Surrogate-model predictions

| Formula | Space group | Case | Method | Remark | Result |
|---|---|---|---|---|---|
| HfZrO4 | Pc | Ga on Hf's site next to Sb on Hf's site, an ordered alloy | ML-predicted HSE06 | shallow levels aren't counted | transition level above valence band (-2/-4) 5.38 eV |
| wurtzite GaN | - | C_i-Cr_i complex | estimated HSE06 | shallow levels aren't counted | ε(+3/+2) − E_V 0.46 eV |
| monoclinic HfO2 | - | complex of beryllium replacing a hafnium atom and a titanium atom occupying a hafnium site | ML-HSE06 | shallow levels aren't counted | 0/-2 level, VBM-referenced 1.45 eV |
| orthorhombic Si2N2O | - | single Cl interstitial next to a single Be atom replacing Si | estimated HSE06 | shallow levels aren't counted | transition level for +1/0 relative to the VBM 0.51 eV |
| monoclinic ZrO2 | - | strontium on the zirconium site beside a Re_Zr substitution | ML-estimated HSE06 | shallow levels aren't counted | ε(0/-1) above the valence band maximum 3.2 eV |
| wurtzite AlN | - | complex of substitutional In on the Al sublattice and Li substituting for Al | ML-predicted HSE06 | shallow levels aren't counted | ε(0/-1) − E_V 1.13 eV |
| β-Si3N4 | - | C on Si's site next to Ca on Si's site | ML-estimated HSE06 | shallow levels aren't counted | (0/-1) level measured from the valence band maximum 1.48 eV |
| C | Fd-3m | first-neighbour pair formed by the P_C substitutional defect and interstitial Co | ML-predicted HSE06 | shallow levels aren't counted | transition level above valence band (+1/0) 2.98 eV |